Estimates, from a fitted model

Columns: ML-estimated static dielectric constant; ML-estimated high-frequency dielectric constant; ML-estimated bulk modulus B [gigapascals]; ML-estimated band gap energy [electronvolts]
P2/m Sr2LaMg2TaO8 is 19.4, 3.86, 128, 4.70
NaHf2BiO6 is 48.8, 4.72, 140, 3.38
Ba3Y2Lu6S8O7 is 16.1, 4.91, 91, 3.25
AlAu3O6 is 9.5, 6.5, 135, 2.01
Ba2LaPO6 is 17.7, 3.62, 106, 5.68
orthorhombic Nb1 O6 Ti1 Yb1 (#62) is 29.3, 4.64, 160, 3.76
CaCoSiO4 is 9.6, 3.09, 113, 3.94
Cl9 Cr2 I6 Rb3 Sc2 is 6.5, 3.56, 15.2, 2.12
O10 Sn2 Sr11 is 15.6, 4.88, 67, 2.16
B5 Ca4 Fe2 La1 O16 is 12.3, 3.42, 130, 2.86
Ba1 Cu2 O8 P2 is 8.4, 3.05, 55, 2.66
monoclinic B1 Be1 H1 O5 Si1 (#14) is 5.3, 2.56, 98, 8.16
orthorhombic Cu1 Mg2 O3 (#71) is 11.9, 4.56, 146, 1.75
Sr₂ZnSi₂O₆.₉₈Te₀.₀₂ is 8.3, 2.81, 103, 6.20
ZnIrF6 is 5.5, 2.75, 25.9, 2.28
In₀.₇Y₀.₃N is 16.2, 6.4, 135, 1.87